Estimated by a model fitted to DFT

Compound	Method	Remark	Work of separation [J/m²]
CrO2(100) on top of CaAgAs(10-10)	estimated r²SCAN+rVV10	this method failed a lab check: work of separation	1.71
Tc(0001) on top of MoC(11-20)	estimated r²SCAN+rVV10	-	4.91
Fm-3m ScAs(100) on Pm-3m LuPd(110)	estimated r²SCAN+rVV10	-	1.69
R3m BaTiO3(11-20) on F-43m BeTe(110)	estimated r²SCAN+rVV10	-	1.49
LaH2(111) on top of rhombohedral InSe(0001)	estimated r²SCAN+rVV10	this method failed a lab check: work of separation	1.61
PtAl(110) on top of PtCoO2(01-12)	estimated r²SCAN+rVV10	-	2.31
PrCd(110) on top of GaAs(100)	estimated r²SCAN+rVV10	this method failed a lab check: work of separation	1.96
GaSe(0001) (P63/mmc) on top of SrCu2O2(100)	estimated r²SCAN+rVV10	-	0.51
TaSb2(10-1) on top of KF(100)	estimated r²SCAN+rVV10	this method failed a lab check: work of separation	0.22
P-6m2 WC(10-10) on Fm-3m SnF3(100)	estimated r²SCAN+rVV10	this method failed a lab check: work of separation	0.78
Pd3S(111) on top of Au(111)	estimated r²SCAN+rVV10	-	2.59
InP(110) on top of RbTbS2(10-14)	estimated r²SCAN+rVV10	-	0.58